Estimates for ideal, clean interfaces

δ-Ni2Si(101) on fcc lead(111) by ML-estimated r2SCAN+rVV10 -> work of separation 2.08 J/m²
cubic TmMg(100) on hexagonal scandium diboride (0001) by ML-estimated r2SCAN+rVV10 -> work of separation 4.43 J/m²
P-31c Ti6O(0001) on F-43m ZnTe(100) by ML-estimated r2SCAN+rVV10 (remark: this method failed a lab check: work of separation) -> work of separation 2.12 J/m²
monoclinic zirconium triselenide (001) on orthorhombic silicon disulfide (010) by ML-estimated r2SCAN+rVV10 -> work of separation 0.21 J/m²
cubic TiRu(100) on fcc cobalt(111) by ML-estimated r2SCAN+rVV10 -> work of separation 4.63 J/m²
orthorhombic diniobium carbide (100) on δ-ZnCl2(110) by ML-estimated r2SCAN+rVV10 (remark: this method failed a lab check: work of separation) -> work of separation 1.74 J/m²
Chevrel-phase Mo3Te4(01-12) on fcc copper(110) by ML-estimated r2SCAN+rVV10 -> work of separation 1.28 J/m²
CsCl-type LiTl(100) on hexagonal palladium monotelluride (10-11) by ML-estimated r2SCAN+rVV10 -> work of separation 1.63 J/m²
cubic praseodymium hexaboride (111) on cubic TiRu(100) by ML-estimated r2SCAN+rVV10 -> work of separation 3.61 J/m²
Al3Sc(111) coating on boron nitride (110) (zinc blende type) by ML-estimated r2SCAN+rVV10 (remark: this method failed its lab check) -> work of separation 1.51 J/m²
Fm-3m Ag(100) on R-3m RbPrSe2(10-11) by ML-estimated r2SCAN+rVV10 (remark: this method failed a lab check: work of separation) -> work of separation 0.53 J/m²
rhodium(111) coating on TiSi-terminated Mn5Si3-structured pentatitanium trisilicide (0001) by ML-estimated r2SCAN+rVV10 (remark: this method has passed no lab check, and failed one on pairs that react) -> work of separation 5.4 J/m²
barium(110) coating on titanium disilicide (001) (C49 type) by ML-estimated r2SCAN+rVV10 (remark: this method has passed no lab check, and failed one on pairs that react) -> work of separation 1.55 J/m²
tetragonal ditungsten boride (001) on tetragonal barium hydride iodide (001) by ML-estimated r2SCAN+rVV10 (remark: this method failed a lab check: work of separation) -> work of separation 0.68 J/m²
Fm-3m ScSe(100) on Fm-3m ThGe(100) by ML-estimated r2SCAN+rVV10 -> work of separation 0.94 J/m²
tetragonal dinickel boride (101) on trigonal thulium oxysulfide (0001) by ML-estimated r2SCAN+rVV10 (remark: this method failed a lab check: work of separation) -> work of separation 1.78 J/m²
rhombohedral calcium cyanamide (11-20) on orthorhombic strontium hafnate (001) by ML-estimated r2SCAN+rVV10 -> work of separation 1.43 J/m²
P63/mmc Er(0001) on Pm-3m HoHg(110) by ML-estimated r2SCAN+rVV10 -> work of separation 2.34 J/m²
tetragonal Cu2CdSiTe4(001) on cation-ordered rock-salt lithium orthoniobate (100) by ML-estimated r2SCAN+rVV10 -> work of separation 0.47 J/m²
cubic LuNiSb(100) on tetragonal lanthanum copper oxysulfide (001) by ML-estimated r2SCAN+rVV10 -> work of separation 1.8 J/m²
cubic TaIr3(100) on hexagonal LaCu2(10-11) by ML-estimated r2SCAN+rVV10 -> work of separation 3.79 J/m²
lithium(110) coating on orthorhombic perovskite-structured strontium hafnate (001) by ML-estimated r2SCAN+rVV10 (remark: this method failed a lab check: a work of adhesion's change between two substrates) -> work of separation 1.2 J/m²
orthorhombic V3B4(001) on rock-salt sodium hydride (100) by ML-estimated r2SCAN+rVV10 (remark: this method failed a lab check: work of separation) -> work of separation 1.32 J/m²
trigonal SrZn2As2(0001) on hexagonal lanthanum fluoride selenide (0001) by ML-estimated r2SCAN+rVV10 -> work of separation 0.79 J/m²
hexagonal Nb3Se4(10-10) on perovskite Ti3AlC(110) by ML-estimated r2SCAN+rVV10 -> work of separation 2.65 J/m²
Pnma PtSi(100) on P63/mmc Ti2InN(0001) by ML-estimated r2SCAN+rVV10 -> work of separation 4.45 J/m²
hexagonal Zr5Al3C(0001) on rhombohedral RbTbSe2(0001) by ML-estimated r2SCAN+rVV10 (remark: this method failed a lab check: work of separation) -> work of separation 0.49 J/m²
orthorhombic platinum silicide (011) on orthorhombic Sr3P4(010) by ML-estimated r2SCAN+rVV10 (remark: this method failed a lab check: work of separation) -> work of separation 1.31 J/m²
rhombohedral Ti8C5(0001) on cubic tin telluride (100) by ML-estimated r2SCAN+rVV10 (remark: this method failed a lab check: work of separation) -> work of separation 2.97 J/m²
hexagonal scandium diboride (10-11) on orthorhombic FeAl6(100) by ML-estimated r2SCAN+rVV10 -> work of separation 2.76 J/m²
tetragonal tin(100) on tetragonal V3B2(201) by ML-estimated r2SCAN+rVV10 -> work of separation 2.46 J/m²
C15 ScNi2(110) on orthorhombic niobium monoboride (010) by ML-estimated r2SCAN+rVV10 -> work of separation 5.11 J/m²